Properties predicted by machine learning for materials that may not exist (not simulated directly):

Task: estimate the ML-r²SCAN result for Mg$_{3}$Si$_{4}$O$_{10}$F$_{2}$ in P-1 (temp. 300 K).
Answer: frequency below which phonons contribute 50% of κ$_{L}$ 81.3 cm⁻¹

Task: estimate the ML-r²SCAN result for barium aluminum oxide in Pnma (temp. 300 K).
Answer: frequency below which phonons contribute 50% of κ$_{L}$ 84.8 cm⁻¹

Q: What does ML-r2SCAN+rVV10 give for LiCu$_{5}$As$_{2}$S$_{8}$ in Aea2 (temp. 300 K)?
A: The frequency below which phonons contribute 50% of κ$_{L}$ is 33.6 cm⁻¹.

Q: What does ML-r²SCAN give for Mg$_{6}$Zn$_{3}$Re$_{3}$ClO$_{19}$ in P31m (temp. 300 K)?
A: The frequency below which phonons contribute 50% of κ$_{L}$ is 52.2 cm⁻¹.

Task: estimate the ML-r²SCAN result for Ca$_{4}$Zr$_{4}$O$_{11}$ in P1 (temp. 300 K).
Answer: frequency below which phonons contribute 50% of κ$_{L}$ 59.3 cm⁻¹

Task: estimate the ML-r²SCAN result for BeCo2S4 in Fd-3m (at 300 K).
Answer: frequency below which phonons contribute 50% of κ$_{L}$ 89.5 cm⁻¹

Task: estimate the ML-r2SCAN+rVV10 result for Mg$_{3}$Si$_{2}$P$_{4}$ in C2/c (temp. 300 K).
Answer: frequency below which phonons contribute 50% of κ$_{L}$ 68.3 cm⁻¹

Task: estimate the ML-r2SCAN+U+rVV10 result for CuMn$_{5}$O$_{12}$ in P4$_{2}$/mmc (temp. 300 K).
Answer: frequency below which phonons contribute 50% of κ$_{L}$ 109 cm⁻¹

Task: estimate the ML-r²SCAN result for La$_{4}$Se$_{5}$S in C2/m (temp. 300 K).
Answer: frequency below which phonons contribute 50% of κ$_{L}$ 38.4 cm⁻¹

Q: What does ML-r2SCAN+rVV10 give for Cs$_{2}$MnTiSe$_{4}$ in Fddd (temp. 300 K)?
A: The frequency below which phonons contribute 50% of κ$_{L}$ is 35.1 cm⁻¹.

Q: What does ML-r²SCAN give for Ba$_{2}$CaAl$_{2}$Ge$_{2}$S$_{8}$ in Ama2 (temp. 300 K)?
A: The frequency below which phonons contribute 50% of κ$_{L}$ is 33.8 cm⁻¹.

Task: estimate the ML-r²SCAN result for NaGeN in Pnma (temp. 300 K).
Answer: frequency below which phonons contribute 50% of κ$_{L}$ 68.3 cm⁻¹

Q: What does ML-r²SCAN give for Rb$_{2}$Zn$_{3}$O$_{4}$ in C2/c (temp. 300 K)?
A: The frequency below which phonons contribute 50% of κ$_{L}$ is 46.2 cm⁻¹.

Task: estimate the ML-r²SCAN result for Be$_{2}$SiSe$_{4}$ in Pnma (temp. 300 K).
Answer: frequency below which phonons contribute 50% of κ$_{L}$ 52.5 cm⁻¹

Q: What does ML-r2SCAN+rVV10 give for Sr$_{5}$Te$_{4}$Se in Immm (temp. 300 K)?
A: The frequency below which phonons contribute 50% of κ$_{L}$ is 51.9 cm⁻¹.

Task: estimate the ML-r²SCAN result for Al$_{6}$Tl$_{4}$Si$_{3}$GeSe$_{7}$ in P2$_{1}$2$_{1}$2$_{1}$ (temp. 300 K).
Answer: frequency below which phonons contribute 50% of κ$_{L}$ 37.6 cm⁻¹